Neural-network predictions for materials that may not exist (not first-principles results):

compound  symmetry  functional  result
Li₁₁Na₁₁O₃₂Ti₈  P3m1  ML-HSE06 hybrid DFT  predicted energy band gap 3.8 eV
C₃SY₆  P2₁/m  ML-r2SCAN meta-GGA  bulk modulus B 79 GPa
AlBrO  P4/nmm  ML-r2SCAN meta-GGA  isotopically pure average lattice thermal conductivity at 300 K (r2SCAN, BTE) 13 W/(m K)
MgPtGa2  Cmcm  ML-r2SCAN meta-GGA  modulus of elasticity in shear 35 GPa